| Compound | Space group | System | Functional | Result |
|---|---|---|---|---|
| Ba3Li7ZnSi6As12P2 | C2/c | neutral Li vacancy, Li-rich | ML-r2SCAN+rVV10 | formation energy 2.12 eV |
| Ba5 O11 Ta2 | C2/c | - | ML-r2SCAN+rVV10 | shear modulus 45.4 GPa |
| F6 Rb1 Sc1 Zn1 | Pnma | - | ML-PBE0 | static dielectric constant 8.1 |
| Cr1 Mg14 O16 Zn1 | Pmmm | - | ML-r2SCAN+U | electron effective mass 1.46 m_e |